compound; space group; functional; D_calc [g/cc]
MgHf2N2; C2/m; ML-vdW-DF-cx; 10.1